Crystal & Theory & Remark & Estimated Tauc gap [eV] \\
\hline
amorphous Ge₀.₂₅Sb₀.₃Te₀.₃₅Se₀.₁ & ML-r²SCAN with HSE06's shift & a learned potential made the glass; this method failed a lab check & 0.45 \\
amorphous Al₀.₆₃Si₀.₂₅Y₀.₁₂O₁.₆₃ & ML-r²SCAN with HSE06's shift & a learned potential made the glass; this method failed a lab check & 6.14 \\
amorphous Hf53Al33S14 oxide & ML-r²SCAN with HSE06's shift & a learned potential made the glass; this method failed a lab check & 5.69 \\
amorphous Zr₀.₅₂W₀.₄₈O₂.₄₈ & ML-r²SCAN with HSE06's shift & a learned potential made the glass; this method failed a lab check & 4.20 \\
amorphous hafnium phosphorus oxynitride (P/(Hf+P) = 0.03, N/(N+O) = 0.5) & ML-r²SCAN with HSE06's shift & a learned potential made the glass; this method failed a lab check & 3.23 \\
amorphous Sc64Ti26Mg10 oxide & ML-r²SCAN with HSE06's shift & a learned potential made the glass; this method failed a lab check & 4.53 \\
amorphous Ta58Sb30Hf12 oxide & ML-r²SCAN with HSE06's shift & a learned potential made the glass; this method failed a lab check & 4.58 \\
amorphous Zr₀.₆₂Si₀.₂₃Hf₀.₁₅O₂ & ML-r²SCAN with HSE06's shift & a learned potential made the glass; this method failed a lab check & 5.31 \\